Y3ScS6 (P21/m) by ML-r2SCAN+rVV10 => zero-point energy 38.3 meV atom⁻¹
Sr₂YNbO₆ (strontium yttrium niobate) (#14) by ML-r²SCAN => zero-point energy 55.8 meV atom⁻¹
Ba₆HfS₈ (barium hafnium sulfide) (#225) by ML-r²SCAN => zero-point energy 27.3 meV atom⁻¹
Ag₂As₄O₁₁ (#167) by ML-r²SCAN => zero-point energy 74.5 meV atom⁻¹
RaYAgO₃ (radium yttrium silver oxide) (#11) by ML-r²SCAN => zero-point energy 44.6 meV atom⁻¹
anti-bixbyite tricalcium dinitride by ML-r²SCAN => zero-point energy 50.6 meV atom⁻¹
Ti2Se3S (Pm) by ML-r2SCAN+rVV10 => zero-point energy 34.2 meV atom⁻¹
SrNb₃O₈ (strontium niobium oxide) (#8) by ML-r²SCAN => zero-point energy 63.4 meV atom⁻¹
Rb₃Na₅H₈ (rubidium sodium hydride) (#166) by ML-r²SCAN => zero-point energy 73.6 meV atom⁻¹
Sc₃Cu₄Ge₄ (scandium copper germanide) (#71) by ML-r²SCAN => zero-point energy 32.3 meV atom⁻¹
InBiAs2 (I-42d) by ML-r2SCAN+rVV10 => zero-point energy 23.3 meV atom⁻¹
MnZn3Si3Ni2O12 (Imma) by ML-r2SCAN+U => zero-point energy 80 meV atom⁻¹